compound  space group  system  method  remark  result
LuPdCu  P-62m  -  ML-DFT-r2SCAN  -  Poisson ratio 0.374
Cd4Se3O  Pmn21  -  ML-r²SCAN+rVV10  -  hole mass (along c) 1.81 m_e
NdFeO3  P-1  -  ML-r²SCAN+U  -  vibrational free energy (100 K) 57.3 meV/atom
CeLiSeO  R3m  -  ML-r²SCAN+rVV10 shifted to the HSE06 gap  -  refractive index at 589 nm (across c) 2.22
Mg2Hf3CaO9  C2/c  -  ML-DFT-r2SCAN  -  elastic constant (C12) 101 GPa
Pa2PuO6  P-3m1  -  ML-DFT-r2SCAN  -  vibrational free energy (50 K) 53.8 meV/atom
Y2NiIr4P3  P-4m2  -  ML-DFT-r2SCAN  -  states at Fermi level with spin-orbit coupling 0.381 per eV per atom
CaTiP2O8  P-3m1  300 K  ML-DFT-r2SCAN  -  four phonon percent of heat carrying phonons scattering 19.5
Mg2Si4PtRh2Au2  Fmmm  -  ML-DFT-r2SCAN  -  states at the Fermi level 0.325 per eV per atom
Cd2Sr2As2O  P63/mmc  -  ML-DFT-r2SCAN  -  volume 23.7 Å³ per atom
tetragonal tungsten disilicide (110) covered by hexagonal nickel antimonide (10-10)  -  -  ML-r²SCAN+rVV10  -  contact potential 0.50 eV
BPN2  C2/c  300 K  ML-DFT-r2SCAN  -  four phonon percent of heat carrying phonons scattering 8.5
Co2MnLa2  Immm  -  ML-DFT-r2SCAN  -  hydrostatic bulk modulus 58 GPa
chromium(110) on an O-terminated PdCoO2(0001) substrate  -  -  ML-r²SCAN+rVV10  this method failed a lab check  contact angle 65 degrees
amorphous In74Al13Ga7Sn6 oxide  -  -  ML-r²SCAN+rVV10  a learned potential made the glass  mean coordination of the cations 5.44
AuCuFeSc  F-43m  -  ML-DFT-r2SCAN  -  bulk over shear modulus 3.85
AlRhU  P-62m  -  ML-DFT-r2SCAN  -  interband ε2 (5 eV) 9.9
Au3TlCo  Pm-3m  -  ML-DFT-r2SCAN  -  daylight through a 10 nm film 20.8 %
Fe5Ga5Se6O9  Pnma  -  ML-r²SCAN+U shifted to the HSE06 gap  -  onset of direct absorption at 1 per μm 2.04 eV
PtBa  Pnma  -  ML-DFT-r2SCAN  -  wavelength (dip in reflectance) 531 nm
TiY4C2O9F6  Cmcm  -  ML-DFT-r2SCAN  -  r2SCAN gap without the coupling 3.23 eV
LaBaSbO5  Pc  -  ML-r²SCAN and HSE06  -  reflectance below the gap 0.104
RuGa2Gd2CaOF16  Pbcm  -  ML-DFT-r2SCAN  -  vibrational free energy (600 K) -86 meV/atom
a-P2O5-SnO2 (39.9 mol% P2O5, balance SnO2)  -  -  ML-r²SCAN+rVV10  a learned potential made the glass  mean coordination of the cations 4.76